Machine-learning estimates, not calculations

- monoclinic hafnium oxide in P21/c, no. 14, (Ba(Hf) + Mn(i)) complex: surrogate HSE06 hybrid DFT (remark: shallow levels aren't counted) charge-state transition level (0/+1) referenced to the VBM 2.55 eV